Predictions of a model fitted to DFT for known or invented materials (not first-principles results).

ML-HSE06 hybrid DFT run on Mn1 O6 Pb2 U1 [I4mm] finished: predicted energy gap = 2.54 eV
ML-r2SCAN meta-GGA run on Al2 Ba6 Ni1 [Immm] finished: plasma energy ħω_p = 1.51 eV
ML-r²SCAN+U run on Al1 Cu2 Ge1 O11 Ti3 [P4/mmm] (remark: without LO-TO splitting) finished: highest optical phonon frequency at Γ = 826 cm-1
ML-r2SCAN meta-GGA run on Pd3Mo on amorphous ZrO2 with 7 O/nm² between them (remark: a learned potential made the glass) finished: rigid work of separation = 2.59 J/m2
ML-r2SCAN meta-GGA run on Ba1 Ga1 [Cmcm] finished: room-temperature resistivity = 90 μΩ·cm
ML-r2SCAN meta-GGA run on C8H12Cu2O8P2 [P2_1/c] (remark: without LO-TO splitting) finished: highest optical phonon frequency at Γ = 3385 cm-1
ML-r2SCAN meta-GGA run on Ag1 In1 Y6 [I4/mmm] finished: shear modulus = 28.7 GPa
ML-r²SCAN+rVV10 run on Al–Si–Mg–O glass (21 at.% Al, 10.3 at.% Si, 8.3 at.% Mg and 60.4 at.% O) (remark: a learned potential made the glass) finished: dens. = 2.88 g/cc